formula & method & γ_int [J m⁻²] \\
\hline
Au5Sn/GaAs(110) stack & ML-r²SCAN & 0.46 \\
PdGe/diamond(001) stack & ML-r²SCAN & 4.37 \\
VNi3 on CdTe(110) & ML-r²SCAN & 1.22 \\
Er3Si5 on diamond(001) & ML-r²SCAN & 3.60 \\
Ni2P/diamond(110) stack & ML-r²SCAN & 3.85 \\
TaB on Si(001), with segregated H & ML-r²SCAN & 1.93 \\
HfSn on Si(110), with segregated Se & ML-r²SCAN & 0.25 \\
TaCr2/SiGe(110) stack & ML-r²SCAN & 0.87 \\
Pt3Zn/ZnO(0001) stack & ML-r²SCAN & 1.22 \\
Ca2N on β-Ga2O3(100) & ML-r²SCAN & -3.17 \\
HfMo2/Ge(110) stack & ML-r²SCAN & 0.41 \\
YNi/InP(001) stack & ML-r²SCAN & -1.69 \\
VIr3/AlSb(110) stack & ML-r²SCAN & 0.63 \\
PtAl2 on ZnS(001) & ML-r²SCAN & 0.79 \\
HfH2/InP(110) stack & ML-r²SCAN & 0.67 \\
ScB12/Ge(110) stack & ML-r²SCAN & 1.44 \\
HfGa3/BeTe(001) stack & ML-r²SCAN & 0.80 \\
VSi2/ZnTe(001) stack & ML-r²SCAN & 1.74 \\
CoAl on SiGe(110) & ML-r²SCAN & 1.16 \\
NbAu2/SiGe(110) stack & ML-r²SCAN & 0.97 \\
ErAs on BeTe(001) & ML-r²SCAN & 0.35 \\
Ca on AlGaN2(10-10) & ML-r²SCAN & -0.27 \\
GdSi/diamond(111) stack & ML-r²SCAN & 3.15 \\
La5Si3/AlN(10-10) stack & ML-r²SCAN & 1.39 \\
WNi4/F-terminated diamond(111) stack & ML-r²SCAN & -3.05 \\
Eu on 6H-SiC(000-1) & ML-r²SCAN & 1.04 \\
Li/GaN(000-1) stack & ML-r²SCAN & 0.09 \\
Y2C/InAlAs2(110) stack & ML-r²SCAN & -1.41 \\
NbO on ZnO(0001) & ML-r²SCAN & -3.16 \\
PtSn4 on AlP(001) & ML-r²SCAN & 0.84 \\
ErSi/O-terminated diamond(111) stack & ML-r²SCAN & -5.92 \\
Pd/Si(110) stack, with Te segregated at the interface & ML-r²SCAN & -3.36 \\